Neither calculated nor measured, every value below is a machine-learned model's estimate of what the named method would find. Some random noise has been added.

System: the O<sub>i</sub>-Ta<sub>i</sub> complex in zinc-blende Si<sub>0.5</sub>Ge<sub>0.5</sub> (ordered alloy); functional: estimated HSE06; binding energy for neutral pair from neutral constituents (isolated defects minus complex): 0.5 eV.
The E_b for neutral pair from neutral constituents (positive = bound) obtained with estimated HSE06 for chromium at the germanium position complexed with antimony at the silicon position in zinc-blende SiGe (F-43m, No. 216, an ordered alloy) is 1.7 eV.
The estimated HSE06 binding energy (positive if they attract) (between neutral defects) for Sb on Ge's site next to interstitial Cu in diamond-cubic Ge (Fd-3m) is about 0.0 eV.
Going by estimated HSE06, the binding energy (positive if they attract) (between neutral defects) for the Cu(Si)–Zn(Si) center in Si-I should be 1.0 eV.
Based on estimated HSE06, the Eb for neutral defects (positive means attraction) for the Ca_Si–Pd_Si center in diamond cubic Si is estimated at 1.9 eV.
Next is Ga on Ge's site next to interstitial Al in diamond-cubic Ge (Fd-3m), where estimated HSE06 puts the binding energy Eb (positive means attraction) for neutral pair from neutral constituents at about 1.3 eV.
For the Ag-Pd pair (Ag_i–Pd_i) in Si, estimated HSE06 gives the binding energy (positive if they attract) (between neutral defects) as 0.7 eV.
For a system consisting of a Na–Cu defect pair (Na_i–Cu_i) in zinc-blende GeSi (alloy with ordered site occupancy), the estimated HSE06 binding energy (positive if they attract) (between neutral defects) is 0.7 eV.
If estimated HSE06 is used for a Zn substitutional complexed with a Cl substitutional (ZnGe–ClGe) in α-germanium, the resulting E_bind (> 0 is attractive) for neutral defects is 2.0 eV.
